Machine-learning estimates for materials that may not exist (not first-principles results).

When the K(110)/Sr-terminated orthorhombic perovskite-structured SrSnO₃(010) interface is calculated with ML-r2SCAN+rVV10 with HSE06 band edges, the n-type SBH is 0.01 eV.

When a (100) slab of CaPtBi [Pnma, no. 62] is calculated with ML-DFT-PBEsol, the work function is 2.76 eV.

We ran ML-r2SCAN+rVV10 on a-Si₀.₄₁Al₀.₃₅Y₀.₂₄O₀.₅₇₁N₀.₇₅₆ (remark: a learned potential made the glass) and found that its E_form is -2.17 eV/atom.

We ran ML-DFT-r2SCAN on GaAlSn [F4̄3m, no. 216] and found that its predicted electronic band gap is 0.00 eV.

When GaNbWO₆ [Cmmm, no. 65] is calculated with ML-DFT-r2SCAN, the optical permittivity ε_opt is 6.87.

When TiGeTe₄O₁₆ [P6₃mc, no. 186] is calculated with ML-DFT-r2SCAN, the ΔEf is -1.36 eV/atom.

We ran ML-DFT-r2SCAN on a (0001) slab of Eu₃Pt₇B₂ [R3̄m, no. 166] and found that its surface energy is 1.37 J/m².

We ran ML-r2SCAN+rVV10 on 1L ZrSe₃ on a Rh(110) electrode and found that its rigid work of separation is 2.73 J/m².

When a (100) slab of Rb₂NaInCl₆ [Fm3̄m, no. 225] is calculated with ML-r2SCAN+rVV10, the surface energy is 0.31 J/m².

We ran ML-DFT-r2SCAN on a (001) slab of K₃Sr₂Ca₂Bi₃F₂₀ [I4₁/amd, no. 141] and found that its valence band maximum below the vacuum level is 6.77 eV.

When Ag on In's site in Cu2HgIn2S5 [Cm] is calculated with ML-r2SCAN with HSE06 band edges (remark: further charges may be stable), the (0/1−) acceptor level above the valence band is 0.00 eV.

When a-Ge₈Te₃₇S₅₅ is calculated with ML-r2SCAN+rVV10 (remark: a learned potential made the glass), the ρ is 3.89 g/cm3.

When Ba₃FeNbO₇ [I4mm, no. 107] is calculated with ML-PBEsol+U, on the structure from r2SCAN+U, the optical permittivity ε_opt is 5.43.

When a-Ti₄₁Si₉Te₂₇Se₂₃ is calculated with ML-DFT-r2SCAN (remark: a learned potential made the glass), the static relative permittivity is 18.6.

When the In₀.₄₃₇₅Ga₀.₅₆₂₅As₀.₄₃₇₅Sb₀.₅₆₂₅–AlAs₀.₆₈₇₅Sb₀.₃₁₂₅ heterointerface, (001) orientation, at the in-plane lattice constant of InAs is calculated with ML-HSE06 + SOC (remark: this method failed a lab check), the electron barrier from In₀.₄₃₇₅Ga₀.₅₆₂₅As₀.₄₃₇₅Sb₀.₅₆₂₅ into AlAs₀.₆₈₇₅Sb₀.₃₁₂₅ is 0.49 eV.

We ran ML-DFT-r2SCAN on Gd₂Sn [P6₃/mmc, no. 194] and found that its predicted electronic band gap is 0.00 eV.

We ran ML-r2SCAN+rVV10 with HSE06 band edges on P4₂/m La₂Pd₂O₅(110) on R3̄m CuCrO₂(11̄02) and found that its hole barrier from La₂Pd₂O₅ into CuCrO₂ is -0.31 eV.

When the Au(111)/valentinite-structured Sb₂O₃(100) interface is calculated with ML-r2SCAN+rVV10 (remark: this method failed a lab check), the work of separation (WoS) is 0.46 J/m².

We ran ML-HSE06 + SOC on the Al₀.₈₁₂₅Ga₀.₁₈₇₅P–In₀.₀₆₂₅Al₀.₉₃₇₅As heterointerface, (110) orientation, at the in-plane lattice constant of Al₀.₅Ga₀.₅P (remark: this method failed a lab check) and found that its electron barrier from Al₀.₈₁₂₅Ga₀.₁₈₇₅P into In₀.₀₆₂₅Al₀.₉₃₇₅As is -0.15 eV.

We ran ML-r2SCAN+rVV10 with HSE06 band edges on Pcca BiGaO₃(100) on I4₁/a BaMoO₄(001) and found that its hole barrier from BiGaO₃ into BaMoO₄ is 1.56 eV.

We ran ML-r2SCAN+rVV10 on the C2/m TaAs₂(101̄)/Pnma Co₂Si(100) interface (remark: this method failed a lab check) and found that its work of interfacial separation is 3.16 J/m².

We ran ML-DFT-r2SCAN on amorphous HfO₂ with a Pd₃Bi overlayer, interfacial oxygen 2 nm⁻² (remark: a learned potential made the glass; this method failed a lab check) and found that its effective work function (EWF) is 5.16 eV.

When Ca₃ZnO₄ [P1̄, no. 2] is calculated with ML-DFT-r2SCAN, the r2SCAN high-frequency relative permittivity is 3.70.

We ran ML-r2SCAN+rVV10 on Rb3NaZr2Te6 [C2/m] and found that its effective hole mass is 0.53 m₀.

When a (001) slab of CdTeO₃ [Pnma, no. 62] is calculated with ML-r2SCAN+rVV10, the valence band maximum below the vacuum level is 6.18 eV.

We ran ML-DFT-HSE06 on a bismuth antisite on the calcium site in Ca₂Bi₂S₅ [P3̄m1, no. 164] (remark: further charges may be stable) and found that its (1+/0) donor level above the valence band is 1.87 eV.

We ran ML-r2SCAN+rVV10 on amorphous 52.7B₂O₃–47.3MgO (mol%) (remark: a learned potential made the glass) and found that its Young's modulus is 65 GPa.

When the Mg impurity in Mo at T = 900 K is calculated with ML-DFT-r2SCAN, the GB segregation free energy is -0.48 eV.

When a (0001) slab of Pb₃ZrO₈ [P3₂21, no. 154] is calculated with ML-DFT-r2SCAN, the valence band maximum below the vacuum level is 7.91 eV.

We ran ML-r2SCAN+rVV10 with HSE06 band edges on Cu3Au(111) on In2O3(01−12) (corundum structure) and found that its n-type SBH is 0.06 eV.

When amorphous Hf69Pt20La11 oxide is calculated with ML-r2SCAN+rVV10 (remark: a learned potential made the glass), the Young's modulus is 124 GPa.

When Bi₂Pt₂O₇ [Fd3̄m, no. 227] (at 300 K) is calculated with ML-DFT-r2SCAN, the κ_lat without phonon-isotope scattering is 7.6 W/m-K.